Predictions of a model fitted to DFT for possibly hypothetical materials (not first-principles results):

Ba2PuB2O7 in C2/c by ML-r2SCAN shifted to the HSE06 gap → photon energy at which the direct absorption coefficient reaches 10 μm⁻¹ 4.79 eV
As₁₂Ba₁₅K₁₄P₆ in Cmce by ML-r2SCAN+rVV10 shifted to the HSE06 gap → photon energy at which the direct absorption coefficient reaches 10 μm⁻¹ 1.91 eV
Bi3GaO6 in P21/c by ML-r2SCAN shifted to the HSE06 gap → photon energy at which the direct absorption coefficient reaches 10 μm⁻¹ 3.77 eV
Rb2NbSe3 in P-1 by ML-r2SCAN+rVV10 shifted to the HSE06 gap → photon energy at which the direct absorption coefficient reaches 10 μm⁻¹ 2.74 eV
Ba₂Ca₂Sb₃ in C2/m by ML-r2SCAN+rVV10 shifted to the HSE06 gap → photon energy at which the direct absorption coefficient reaches 10 μm⁻¹ 1.92 eV
C6H4ClCu2N5 in Cc by ML-r2SCAN+rVV10 shifted to the HSE06 gap → photon energy at which the direct absorption coefficient reaches 10 μm⁻¹ 2.83 eV
Cs3ICl2 in P-3m1 by ML-r2SCAN shifted to the HSE06 gap with spin–orbit coupling → photon energy at which the direct absorption coefficient reaches 10 μm⁻¹ 5.75 eV
Ga₂I₆Sr in R3 by ML-r2SCAN+rVV10 shifted to the HSE06 gap → photon energy at which the direct absorption coefficient reaches 10 μm⁻¹ 3.74 eV
LaLiSe₄Sr₂ in P2/m by ML-r2SCAN+rVV10 shifted to the HSE06 gap → photon energy at which the direct absorption coefficient reaches 10 μm⁻¹ 3.51 eV
C18H13NO in C2/c by ML-r2SCAN+rVV10 shifted to the HSE06 gap → photon energy at which the direct absorption coefficient reaches 10 μm⁻¹ 3.57 eV
C₁₃H₁₀ScFSiO₅ in P-1 by ML-r2SCAN+rVV10 shifted to the HSE06 gap → photon energy at which the direct absorption coefficient reaches 10 μm⁻¹ 4.27 eV
CdPSZn in Cmmm by ML-r2SCAN shifted to the HSE06 gap → photon energy at which the direct absorption coefficient reaches 10 μm⁻¹ 2.80 eV
TiFe2WO7 in Pmm2 by ML-r2SCAN+U shifted to the HSE06 gap → photon energy at which the direct absorption coefficient reaches 10 μm⁻¹ 2.87 eV
Al₂MnO₆Sn in R-3 by ML-r2SCAN+U shifted to the HSE06 gap → photon energy at which the direct absorption coefficient reaches 10 μm⁻¹ 5.50 eV
SrTi4(VO4)6 in P21/c by ML-r2SCAN shifted to the HSE06 gap → photon energy at which the direct absorption coefficient reaches 10 μm⁻¹ 4.28 eV
OSe₂Tb₂ in P2₁/c by ML-r2SCAN shifted to the HSE06 gap → photon energy at which the direct absorption coefficient reaches 10 μm⁻¹ 3.52 eV
MgO₆SbY in Cc by ML-r2SCAN+U shifted to the HSE06 gap → photon energy at which the direct absorption coefficient reaches 10 μm⁻¹ 5.20 eV
Ag₂AlO₄Sc in P-3m1 by ML-r2SCAN shifted to the HSE06 gap → photon energy at which the direct absorption coefficient reaches 10 μm⁻¹ 4.34 eV
Se₁₂Sn₅Tl₄ in P-1 by ML-r2SCAN+rVV10 shifted to the HSE06 gap → photon energy at which the direct absorption coefficient reaches 10 μm⁻¹ 2.27 eV
AlB₄CaGeH₁₃ in P2₁/c by ML-r2SCAN shifted to the HSE06 gap → photon energy at which the direct absorption coefficient reaches 10 μm⁻¹ 5.43 eV
ScAgB14Te2Se5 in P-1 by ML-r2SCAN shifted to the HSE06 gap → photon energy at which the direct absorption coefficient reaches 10 μm⁻¹ 2.31 eV
Ce2Gd3Te2S3Cl5O20 in P-1 by ML-r2SCAN shifted to the HSE06 gap → photon energy at which the direct absorption coefficient reaches 10 μm⁻¹ 6.83 eV
AlAtBaBi in P2₁ by ML-r2SCAN shifted to the HSE06 gap with spin–orbit coupling → photon energy at which the direct absorption coefficient reaches 10 μm⁻¹ 1.31 eV
Mo₇Na₂O₂₂ in C2 by ML-r2SCAN shifted to the HSE06 gap → photon energy at which the direct absorption coefficient reaches 10 μm⁻¹ 4.15 eV
Cs3FeH5 in I4/mcm by ML-r2SCAN shifted to the HSE06 gap → photon energy at which the direct absorption coefficient reaches 10 μm⁻¹ 3.89 eV
InLiS₄Zn₂ in I-4 by ML-r2SCAN shifted to the HSE06 gap with spin–orbit coupling → photon energy at which the direct absorption coefficient reaches 10 μm⁻¹ 3.97 eV
Na₄P₂PdS₈ in P-1 by ML-r2SCAN+rVV10 shifted to the HSE06 gap → photon energy at which the direct absorption coefficient reaches 10 μm⁻¹ 3.61 eV
Ba₂O₆SbY in P2₁/c by ML-r2SCAN shifted to the HSE06 gap → photon energy at which the direct absorption coefficient reaches 10 μm⁻¹ 6.54 eV
C12H21ClGa3 in P-1 by ML-r2SCAN+rVV10 shifted to the HSE06 gap → photon energy at which the direct absorption coefficient reaches 10 μm⁻¹ 5.43 eV
Ca₄Cr₃MnP₅S₁₇ in P-1 by ML-r2SCAN+rVV10 shifted to the HSE06 gap → photon energy at which the direct absorption coefficient reaches 10 μm⁻¹ 3.68 eV
aluminum chloride (AlCl₃) in C2/m by ML-r2SCAN+rVV10 shifted to the HSE06 gap → photon energy at which the direct absorption coefficient reaches 10 μm⁻¹ 7.39 eV
InTaVO6 in C2/c by ML-r2SCAN+U shifted to the HSE06 gap → photon energy at which the direct absorption coefficient reaches 10 μm⁻¹ 3.61 eV